ML estimates for known or invented materials (not calculations).

ML-r2SCAN+rVV10 with HSE06 band edges run on NbCu2KSe4 in Ama2, Mg-for-Cu substitution (remark: further charges may be stable) finished: (+/0) level relative to the valence band maximum = 1.49 eV
ML-hybrid DFT (HSE06) run on Mg4GeN4 in P-1 finished: estimated band gap Eg = 2.79 eV
ML-r2SCAN+rVV10 with HSE06 band edges run on film of orthorhombic Fe3Al2Si4(010) on tetragonal ZnCN2(110) (remark: this method failed a lab check) finished: Schottky barrier to the conduction band = 2.24 eV
ML-DFT (r2SCAN) run on GaCu6Ge in P-6m2 finished: rigidity modulus = 51 GPa
an ML model of a dielectric-dependent hybrid + SOC run on interface of Sr0.5Pb0.5Ti0.75Ge0.25O3 with LaSc0.5Y0.5O3 (substrate: NaNbO3(001)) (remark: this method failed a lab check) finished: Ev(Sr0.5Pb0.5Ti0.75Ge0.25O3) - Ev(LaSc0.5Y0.5O3) = 0.93 eV
ML-DFT (r2SCAN) run on Ba2InNbO6 in P21/c finished: effective mass (holes) = 2.72 m_0
ML-DFT (r2SCAN) run on ScRh2Al in P4/mmm finished: estimated band gap Eg = 0.00 eV
ML-r2SCAN, quasi-harmonic to first order run on Hf2Ca3Li4N6 in C2/m finished: average linear CTE at 300 K (r2SCAN) = 11.9 ppm/°C
ML-r2SCAN+rVV10 run on a-Ta0.51La0.32Ti0.17O2.1 (remark: a learned potential made the glass) finished: E-modulus = 90 GPa
ML-DFT (r2SCAN) run on Sn in I4_1/amd, dilute Ru dopant finished: solution energy relative to the elemental solute = 0.96 eV
ML-r2SCAN with HSE06 band edges run on C-type Gd2O3, O monovacancy (remark: further charges may be stable) finished: (+/0) level relative to the valence band maximum = 4.06 eV
ML-r2SCAN+rVV10 run on HgInPSe in P1, temperature: 300 finished: direction-averaged phonon thermal conductivity of the isotopically pure crystal at 300 K from the Boltzmann transport equation with r2SCAN = 1.10 W/m-K
ML-DFT (r2SCAN) run on Al5SiSe4 in I4/m finished: electrical resistivity at 300 K = 30.5 μΩ cm
ML-DFT (r2SCAN) run on CrCo3Ag8As4O16 (101) in Imm2 finished: γ_surf = 0.60 J m-2
ML-DFT-PBEsol run on TiZrC2 in Imma finished: electrical resistivity at 300 K = 15.5 μΩ cm
ML-DFT (r2SCAN) run on In6PtLa in P4/mmm finished: plasma energy ħω_p = 4.33 eV
ML-DFT (r2SCAN) run on KLiBi2O4 in I41/amd finished: clamped-ion dielectric permittivity ε(∞) = 4.58
ML-DFT (r2SCAN) run on Pd contact on AlGaN2(10-10) finished: interfacial energy = 1.35 J m-2
ML-DFT (r2SCAN) run on V3Ti2N5 (010) in C2/m finished: work function Φ = 3.09 eV
ML-DFT (r2SCAN) run on InTlF6 in P-31c, T = 300 K finished: phonon thermal conductivity of the isotopically pure crystal = 2.37 W/m-K
ML-GW (G₀W₀@r2SCAN) run on VMgO4H2 in P2/m finished: estimated band gap Eg = 2.75 eV
ML-r2SCAN+rVV10 run on GaInCu2Te4 (102) in I-42m finished: VBM depth below vacuum = 4.89 eV
ML-DFT (r2SCAN) run on AlMgCa (10-10) in P6_3/mmc finished: work function Φ = 3.05 eV
ML-r2SCAN+rVV10 run on Al3Sb4 (11-20) in R3m finished: γ_surf = 0.63 J m-2